Estimated by a model fitted to DFT

Calculations on Ar_i diffusion in gallium(III) antimonide (q=0) with ML-predicted HSE06 yield a migration barrier of 1.01 eV.
Calculations on Mo_i diffusion in rutile titanium(IV) oxide (q=+2) with ML-r2SCAN yield a migration barrier of 1.62 eV.
With ML-predicted HSE06, we obtain for Ca_i diffusion in 4H-carborundum (q=+2) a migration barrier of 2.3 eV.
With ML-r2SCAN, we obtain for W_i diffusion in tetragonal zirconium oxide (q=+2) a migration barrier of 2.16 eV.
With ML-predicted r2SCAN, we obtain for Mn_i diffusion in cadmium(II) telluride (q=0) a migration barrier of 0.47 eV.
Calculations on Ca_i diffusion in bulk 2H-tungsten(IV) selenide (q=+2) with ML-predicted r2SCAN yield a migration barrier of 1.48 eV.